Machine-learning estimates, not calculations

ML-r2SCAN+rVV10 predicts that cubic HfRu(110) deposited on cubic CoSi(110) has an interface separation energy of 4.21 J/m².

ML-r2SCAN+rVV10 gives orthorhombic Ag<sub>3</sub>Sn(100) deposited on hexagonal Zr(0001) an interface separation energy of 2.81 J/m².

ML-r2SCAN+rVV10 predicts that P63/mmc Lu(10-11) on P-6m2 TaN(10-11) has an interface separation energy of 3.29 J/m².

ML-r2SCAN+rVV10 predicts that I4/mmm Sr4P2O(001) on Aea2 Si2CN4(100) has an interface separation energy of 1.15 J/m².

ML-r2SCAN+rVV10 gives tetragonal CuBSe<sub>2</sub>(101) deposited on cubic ZrO<sub>2</sub>(110) an interface separation energy of 1.08 J/m².

ML-r2SCAN+rVV10 gives tetragonal TiAl<sub>3</sub>(112) deposited on tetragonal Pd<sub>4</sub>S(001) an interface separation energy of 4.24 J/m².

ML-r2SCAN+rVV10 gives Im-3m Nb(110) on I-42d CuBSe2(110) (remark: this method failed a lab check: work of separation) an interface separation energy of 2.43 J/m².

ML-r2SCAN+rVV10 gives WC-type ZrTe(10-10) deposited on tetragonal AlInP<sub>2</sub>(100) [zincblende (110)] (remark: this method failed a lab check: work of separation) an interface separation energy of 0.64 J/m².